* AlAu3 (Pmmm): ML-r2SCAN meta-GGA room-temperature resistivity 10.3 μΩ cm
* BaCa5Te6 (C2/m), Y on Ca's site: ML-r2SCAN+rVV10 with HSE06 band edges (remark: further charges may be stable) (+1/0) level relative to the valence band maximum 2.23 eV